Estimates, from a fitted model

# ML-estimated band gap [eV]; ML-estimated volume per atom [Å³]; ML-estimated highest phonon frequency [cm⁻¹]; ML-estimated shear modulus μ [GPa]
YSrOTe, 1.7, 23.7, 444, 31
KMg(CN)4, 7.4, 19.02, 2188, 6.8
FeC1.9O0.1S2N2, 3.1, 17.36, 2034, 13
Nb2Sn0.15Ge0.85Te4, 0.23, 26.2, 273, 32
Sr8ZrSi6O14, 3.5, 16.18, 886, 48
TiS1.66O0.34 (#136), 0.68, 17.65, 524, 36
Eu2SnTe2S2 (#11), 1.2, 29.6, 285, 17
BaTeBr4, 2.4, 35.7, 198, 7.9
Li2ZnSiSe4, 3.1, 22.5, 456, 18
YbSiAgSe4, 1.7, 24.2, 412, 18
PbSe0.8S1.2, 0.8, 24.8, 406, 22
CuGeIrSe4, 0.75, 20.7, 274, 32
AlAgCd2Te4, 1.6, 31.4, 302, 16
Rb2Si2Mg3S8, 4.2, 24.2, 583, 16
CdSi4, 0.70, 19.92, 457, 44
ScCoTi0.3Pt0.7O5, 1.8, 10.69, 736, 76
YZn2SbN4, 2.1, 13.63, 727, 62
Sn0.22TePb0.78, 0.10, 32.9, 37.0, 24
CaNa4N2, 1.4, 18.56, 440, 24
CsI0.9Br0.1, 5.9, 47.1, 73.0, 7.0
Ba3P2, 1.1, 34.8, 234, 17
Sr2MnAg1.86Se1.28Cr0.72O2, 1.0, 17.63, 442, 38
HgTeCl, 2.2, 29.6, 258, 11
Ba2LuGaTe5, 1.1, 34.5, 215, 17